Surrogate-model predictions

We ran ML-predicted r²SCAN+rVV10 on Sb2Te2Se(0001) (R-3m) covered by tantalum diantimonide (10-1) (C2/m) (remark: this method failed a lab check: work of separation) and found that its W_sep is 0.3 J/m2.
When cobalt(10-11) (P63/mmc) covered by tungsten(100) (Im-3m) is calculated with ML-predicted r²SCAN+rVV10, the W_sep is 4.96 J/m2.
We ran ML-predicted r²SCAN+rVV10 on Fd-3m YRh2(100) on Pnna GeAsSe(001) (remark: this method failed a lab check: work of separation) and found that its W_sep is 1.71 J/m2.
We ran ML-predicted r²SCAN+rVV10 on PrSF(001) (P4/nmm) covered by tungsten carbide (10-10) (P-6m2) (remark: this method failed a lab check: work of separation) and found that its W_sep is 1.46 J/m2.
We ran ML-predicted r²SCAN+rVV10 on aluminum(110) (Fm-3m) covered by magnesium diboride (0001) (P6/mmm) and found that its W_sep is 3.3 J/m2.
We ran ML-predicted r²SCAN+rVV10 on tin(110) (I41/amd) covered by Nb4O5(101) (P42/nmc) and found that its W_sep is 1.92 J/m2.
We ran ML-predicted r²SCAN+rVV10 on I4/mmm Gd2BiO2(103) on Pm-3m HfRu(100) and found that its W_sep is 2.84 J/m2.
When R-3m BaSiF6(10-10) on Fm-3m Cs2PtCl6(100) is calculated with ML-predicted r²SCAN+rVV10, the W_sep is 0.36 J/m2.
We ran ML-predicted r²SCAN+rVV10 on Sr2Sn(100) (Pnma) covered by zirconium trisulfide (001) (P21/m) and found that its W_sep is 1.06 J/m2.
When lanthanum niobate (110) (C2/c) covered by VRh3(100) (Pm-3m) is calculated with ML-predicted r²SCAN+rVV10 (remark: this method failed a lab check: work of separation), the W_sep is 1.26 J/m2.
When I4/mmm VNi3(101) on Fm-3m NiSi2(111) is calculated with ML-predicted r²SCAN+rVV10, the W_sep is 4.72 J/m2.
When GaO2H(100) (Pnma) covered by tantalum nitride (10-10) (P-6m2) is calculated with ML-predicted r²SCAN+rVV10 (remark: this method failed a lab check: work of separation), the W_sep is 1.01 J/m2.
We ran ML-predicted r²SCAN+rVV10 on Mg3NF3(100) (Pm-3m) covered by zirconium disilicide (010) (Cmcm) (remark: this method failed a lab check: work of separation) and found that its W_sep is 1.1 J/m2.
We ran ML-predicted r²SCAN+rVV10 on the bismuth(0001)/lithium tantalate (11−20) (lithium niobate structure) interface (remark: this method failed a lab check: a work of adhesion's change between two substrates) and found that its W_sep is 0.34 J/m2.
We ran ML-predicted r²SCAN+rVV10 on SrNbO3(010) (Pnma) covered by ZrPtGe(100) (Pnma) and found that its W_sep is 2.99 J/m2.
When scandium digermanide (021) (Cmcm) covered by ruthenium aluminide (110) (Pm-3m) is calculated with ML-predicted r²SCAN+rVV10, the W_sep is 3.24 J/m2.
When lead iodide (0001) (P63mc) [4H polytype] covered by nickel chloride (0001) (R-3m) is calculated with ML-predicted r²SCAN+rVV10, the W_sep is 0.18 J/m2.
When Sc(0001) on ZrSiO4(101) (zircon structure) is calculated with ML-predicted r²SCAN+rVV10 (remark: this method failed a lab check: a work of adhesion's change between two substrates), the W_sep is 2.16 J/m2.
When Sr(001) on SnO2(101) (rutile structure) is calculated with ML-predicted r²SCAN+rVV10 (remark: this method failed a lab check: a work of adhesion's change between two substrates), the W_sep is 2.96 J/m2.
When P4/mmm FePt(101) on P63/mmc Ru(10-11) is calculated with ML-predicted r²SCAN+rVV10, the W_sep is 4.71 J/m2.
When molybdenum disulfide (0001) (P63/mmc) covered by palladium diarsenide (111) (Pa-3) is calculated with ML-predicted r²SCAN+rVV10 (remark: this method failed a lab check: work of separation), the W_sep is 0.81 J/m2.
We ran ML-predicted r²SCAN+rVV10 on NbGa3(001) (I4/mmm) covered by cobalt digermanide (201) (Cmce) and found that its W_sep is 2.61 J/m2.
We ran ML-predicted r²SCAN+rVV10 on Co2FeAl(111) (Fm-3m) covered by LiTl(100) (Pm-3m) and found that its W_sep is 2.5 J/m2.
When Ca(001) on Sr-ended SrZrO3(010) (orthorhombic perovskite structure) is calculated with ML-predicted r²SCAN+rVV10 (remark: this method failed a lab check: a work of adhesion's change between two substrates), the W_sep is 0.7 J/m2.
We ran ML-predicted r²SCAN+rVV10 on calcium selenide (100) (Fm-3m) covered by hafnium(0001) (P63/mmc) (remark: this method failed a lab check: work of separation) and found that its W_sep is 1.12 J/m2.
When beryllium fluoride (10-11) (P3121) covered by cadmium sulfide (11-20) (P63mc) is calculated with ML-predicted r²SCAN+rVV10, the W_sep is 0.44 J/m2.
When niobium nitride (100) (Fm-3m) covered by nickel(100) (Fm-3m) is calculated with ML-predicted r²SCAN+rVV10, the W_sep is 2.89 J/m2.
When Fm-3m HfC(100) on P21/c Ba3P14(010) is calculated with ML-predicted r²SCAN+rVV10 (remark: this method failed a lab check: work of separation), the W_sep is 0.82 J/m2.
We ran ML-predicted r²SCAN+rVV10 on Ce(111) on Ta2Si(101) (CuAl2 structure) (remark: this method has passed no lab check, and failed one on pairs that react) and found that its W_sep is 3.21 J/m2.
We ran ML-predicted r²SCAN+rVV10 on the lanthanum(111)/niobium monoboride (111) (CrB structure) interface (remark: this method has passed no lab check, and failed one on pairs that react) and found that its W_sep is 2.97 J/m2.
When P63/mmc CrSb(0001) on P63/mmc Zn(0001) is calculated with ML-predicted r²SCAN+rVV10, the W_sep is 1.57 J/m2.
When the lithium(110)/zinc metatitanate (10−14) (ilmenite structure) interface is calculated with ML-predicted r²SCAN+rVV10 (remark: this method failed a lab check: a work of adhesion's change between two substrates), the W_sep is 1.92 J/m2.